This document contains no calculations or measurements, only machine-learned estimates of what each named method would give. Some random noise has been added.

Based on estimated r2SCAN+rVV10, the interfacial work of separation (both surfaces relaxed, impurity retained by the one that binds it more strongly) for an interface holding a sheet density of 1.1e15 Cl atoms per cm² between Ir(111) and rock salt-type KCl(001) (remark: this method failed a lab check: a work of adhesion's change between two substrates) is estimated at 0.16 J/m².
Based on estimated r2SCAN+rVV10, the film-substrate work of separation (including relaxation, with the impurity remaining on the surface where it is more stable) for Au(001)/tugarinovite-type MoO2(010) with 0.55 ML of S between film and substrate (remark: this method has passed no lab check, and failed one on pairs that react) is estimated at 0.5 J/m2.
We report the estimated r2SCAN interface segregation energy (referenced to the dopant inside the semiconductor, negative if the best interface site attracts it) for the C-on-Si substitution located at the Si(110)/GdSi2 boundary (remark: an idealized interface) as about -1.5 eV.
With exchange and correlation described by estimated HSE06, the neutral complex binding energy for the nearest-neighbour pair of Be occupying one Zn site and an extra Mn atom between lattice sites in ZnO is 0.92 eV.
